## rhombohedral KTaMoO$_6$ (R3, #146)
ML-r²SCAN results
mean electron mass: 3 electron masses

## In0.875Ga0.125As/GaAs0.875Sb0.125 on InP(001)
ML-HSE06+SOC results
remark: this method failed a lab check
hole barrier from the first layer into the second: -0.1 eV

## KBr(100) [Fm$\bar{3}$m] grown on YN(100) [Fm$\bar{3}$m]
ML-r2SCAN+rVV10 with HSE06 band edges results
valence offset (film less substrate): -3.2 eV

## tetragonal MgLa$_2$ (I4/mmm, #139), (103) face
ML-r²SCAN results
surface energy: 0.8 J/m²

## NbPt$_2$/BAs(110) interface
ML-r²SCAN results
interface energy: 1.5 J/m²

## tetragonal HfTiMnPd$_9$ (P4/mmm, #123)
ML-r²SCAN results
bulk modulus: 182 GPa

## tetragonal Sr$_2$Pt$_4$ZnGe$_3$ (P$\bar{4}$m2, #115)
ML-r²SCAN results
estimated band gap: 0.0 eV

## Co$_2$FeSi(110) [Fm$\bar{3}$m]/Pd$_3$S(001) [Cmcm] interface, fit 2
ML-r2SCAN+rVV10 results
remark: this method failed a lab check
work of separation: 3.1 J/m²

## non-crystalline Nb$_{0.64}$Al$_{0.36}$O$_{2.14}$
ML-r²SCAN results
remark: a learned potential made the glass
static dielectric constant: 16

## Al0.5Ga0.5P/AlAs0.3125P0.6875 on AlP0.875Sb0.125(001)
ML-HSE06+SOC results
remark: this method failed a lab check
hole barrier from the first layer into the second: 0.2 eV

## cubic RbBaPdTaO$_6$ (F$\bar{4}$3m, #216)
ML-r2SCAN and r2SCAN+rVV10 results
static permittivity: 36

## bilayer SnBr$_4$O$_{12}$
ML-r2SCAN+rVV10 results
remark: this method failed a lab check
work of separation: 0.46 J/m²

## non-crystalline Al$_{0.43}$La$_{0.35}$Ta$_{0.17}$Si$_{0.05}$O$_{1.7}$
ML-HSE results
remark: a learned potential made the glass
estimated gap with tail states: 5.3 eV

## monoclinic GaAl$_2$As$_3$ (Cc, #9), hydrogen interstitial, in the growth that favours it most
ML-r2SCAN with HSE06 band edges results
remark: further charges may be stable
formation energy with Fermi level in mid gap: 2.0 eV

## junction between Al$_{0.1875}$In$_{0.8125}$P and AlSb$_{0.25}$As$_{0.75}$, pseudomorphic on AlP$_{0.3125}$Sb$_{0.6875}$(110)
ML-HSE06+SOC results
remark: this method failed a lab check
electron barrier from the first layer into the second: 0.4 eV

## Heusler LuAu$_2$In
ML-r²SCAN results
plasma frequency: 6.8 eV

## non-crystalline Se$_{0.59}$Si$_{0.37}$Sb$_{0.04}$
ML-HSE results
remark: a learned potential made the glass
estimated gap without tail states: 2.7 eV

## hexagonal LiMnAlGeB$_2$ (P6$_3$/mmc, #194)
ML-r²SCAN results
bulk modulus: 104 GPa

## TiTc(110) [Pm$\bar{3}$m]/BN(110) [F$\bar{4}$3m] Schottky contact
ML-r2SCAN+rVV10 with HSE06 band edges results
remark: this method failed a lab check
electron barrier: 3.2 eV

## rhombohedral Bi$_8$Se$_3$ (R$\bar{3}$m, #166), (01$\bar{1}$5) face
ML-RPBE results
adsorption energy of H by RPBE: 0.4 eV

## Be5P2O10 (P21/c)
ML-HSE06, on the structure from r2SCAN+U results
electronic permittivity: 2.5

## junction between AlSb and Mg$_{0.1875}$Cd$_{0.8125}$Se, pseudomorphic on ZnTe(001)
ML-HSE06+SOC results
remark: this method failed a lab check
hole barrier from the first layer into the second: 1.4 eV

## Pt3Os on amorphous SiO2
ML-r²SCAN results
remark: a learned potential made the glass; this method failed a lab check
effective work function: 5.0 eV

## Cu2WS4 (I-42m), Cl on S's site
ML-r2SCAN+rVV10 with HSE06 band edges results
remark: further charges may be stable
transition level above valence band (0/-1): 2.3 eV

## Sr2Sb2O7 (Imma), neutral O vacancy, O-rich
ML-r²SCAN results
defect formation energy: 3.8 eV

## amorphous Ge24Si18Te58
an ML model of a learned potential results
density: 4.7 g/cm³

## orthorhombic strontium pyroniobate (Pna2$_1$, #33)
ML-r²SCAN results
static permittivity: 66

## non-crystalline Sn$_{0.77}$Ga$_{0.16}$Zn$_{0.04}$In$_{0.03}$O$_x$
ML-r²SCAN results
remark: a learned potential made the glass
static dielectric constant: 14

## junction between Ag$_{0.5}$K$_{0.5}$NbO$_3$ and KTaO$_3$, pseudomorphic on NaNbO$_3$(001)
an ML model of a dielectric-dependent hybrid+SOC results
remark: this method failed a lab check
hole barrier from the first layer into the second: 0.8 eV

## triclinic La$_3$Co$_3$Ga (P$\bar{1}$, #2)
ML-r2SCAN, from the Fermi surface results
mean plasma frequency: 1.8 eV

## Fm-3m Ca(111) on P2/c MgWO4(010)
ML-r2SCAN+rVV10 with HSE06 band edges results
remark: this method failed a lab check
electron barrier: 0.4 eV

## K2Mg3Se4 (P1), (010) surface, from the bulk band edges
ML-r2SCAN+rVV10 results
ionization potential: 5.1 eV